Surrogate-model predictions

estimated HSE06 gives Al on Si's site next to vanadium (V, which isn't a vacancy) on Si's site in 3C-SiC (F-43m) (remark: shallow levels aren't counted) a (0/−) defect level above the top of the valence band of 1.57 eV.
estimated HSE06 gives the Fe_Si-Pd_Si complex in silicon (remark: shallow levels aren't counted) a +2/+1 thermodynamic level (from VBM) of 0.06 eV.
surrogate HSE06 gives a single Mo atom replacing Al adjacent to a vacancy on the Al sublattice in wurtzite AlN (P63mc) (remark: shallow levels aren't counted) a transition level above valence band (+1/0) of 1.68 eV.
ML-HSE06 gives the nearest-neighbour pair of a single H interstitial and Na at a site normally held by Si in beta-Si3N4 (P63/m) (remark: shallow levels aren't counted) a 0/-1 level relative to the VBM of 1.44 eV.
ML-estimated HSE06 gives a complex of substitutional Sr on the Zr sublattice and an O atom at an interstitial site in monoclinic ZrO2 (remark: shallow levels aren't counted) a transition level for 0/-2 relative to the VBM of 1.72 eV.
surrogate HSE06 gives a nearest-neighbor pair of Ti in place of one Hf atom and P at an O site in baddeleyite-type HfO2 (remark: shallow levels aren't counted) a (+7/+5) level measured from the valence band maximum of 1.13 eV.
estimated HSE06 predicts that the 1NN complex of C at a site normally held by O with interstitial K in ceria (CeO2) (Fm-3m) (remark: shallow levels aren't counted) has an energy of the +1/0 transition above the valence band top of 2.46 eV.
ML-predicted HSE06 predicts that a complex of one Ca atom in place of a host Ga atom and a vacant Ga site at nearest-neighbour separation in β-Ga2O3 (remark: shallow levels aren't counted) has a E(-1/-2) − E_VBM of 2.1 eV.
ML-estimated HSE06 gives Sb on Al's site next to interstitial Li in α-Al2O3 (remark: shallow levels aren't counted) a +3/+1 charge-state transition energy above the VBM of 4.07 eV.
ML-HSE06 gives the V_Zn-O_i pair in zincite (ZnO) (remark: shallow levels aren't counted) a +2/+1 level relative to the VBM of 0.11 eV.
ML-HSE06 gives the As_O-Zn_Ge complex in rutile GeO2 (remark: shallow levels aren't counted) a thermodynamic charge transition level (+1/-1) from the valence band of 2.24 eV.
ML-predicted HSE06 gives Cu on the W site paired with an extra, interstitial S atom in bulk 2H-WS2 (remark: shallow levels aren't counted) a E(0/-1) − E_VBM of 0.31 eV.